Predictions of a model fitted to DFT for known or invented materials.

ML-r²SCAN with HSE06 band edges run on anti-bixbyite Mg3N2, C_N center (remark: further charges may be stable) finished: transition level above valence band (0/-1) = 1.71 eV
ML-DD-RSH-CAM run on ZnSiAsP in I212121, C on As's site (remark: further charges may be stable) finished: transition level above valence band (0/-1) = 0.02 eV
ML-r²SCAN with HSE06 band edges run on monoclinic LaVO4, H_i center (remark: further charges may be stable) finished: transition level above valence band (0/-1) = 4.61 eV
ML-HSE06 run on BeCN2 in I-4m2, V on Be's site (remark: further charges may be stable) finished: transition level above valence band (0/-1) = 3.97 eV
ML-r²SCAN+rVV10 with HSE06 band edges run on Cu2MgSiTe4 in I-42m, Cu vacancy (remark: further charges may be stable) finished: transition level above valence band (0/-1) = 0.05 eV
ML-PBE0 run on InTiTaO6 (indium titanium tantalum oxide) in P312, No. 149, Zn_Ti center (remark: further charges may be stable) finished: transition level above valence band (0/-1) = 1.20 eV
ML-DD-RSH-CAM run on SrLaAsSe in R3m, No. 160, C_As center (remark: further charges may be stable) finished: transition level above valence band (0/-1) = 0.77 eV
ML-HSE06 run on SrSiN2 in Pbca, No. 61, C_N center (remark: further charges may be stable) finished: transition level above valence band (0/-1) = 1.58 eV
ML-r²SCAN with HSE06 band edges run on Sr3MoO6 (strontium molybdenum oxide) in P21/c, No. 14, Nb_Mo center (remark: further charges may be stable) finished: transition level above valence band (0/-1) = 1.27 eV
ML-DD-RSH-CAM run on Ac4N2Te2S in C2/m, No. 12, V_S center (remark: further charges may be stable) finished: transition level above valence band (0/-1) = 2.01 eV
ML-HSE06 run on Sr2ScUS6 (strontium scandium uranium sulfide) in P21/c, No. 14, V_Sr center (remark: further charges may be stable) finished: transition level above valence band (0/-1) = 0.64 eV
ML-HSE06 run on AgMg2InS4 in I-42m, S vacancy (remark: further charges may be stable) finished: transition level above valence band (0/-1) = 2.93 eV
ML-r²SCAN with HSE06 band edges run on BeSiAsP in Cc, No. 9, Ga_P center (remark: further charges may be stable) finished: transition level above valence band (0/-1) = 0.86 eV
ML-r²SCAN+rVV10 with HSE06 band edges run on MgCdTe2 in R3m, Te vacancy (remark: further charges may be stable) finished: transition level above valence band (0/-1) = 1.96 eV
ML-DD-RSH-CAM run on Ba3InSe4Br in I4/mcm, No. 140, Sb_Se center (remark: further charges may be stable) finished: transition level above valence band (0/-1) = 1.92 eV
ML-r²SCAN with HSE06 band edges run on Zn2GeSiN4 in I-4, Ni on Zn's site (remark: further charges may be stable) finished: transition level above valence band (0/-1) = 3.33 eV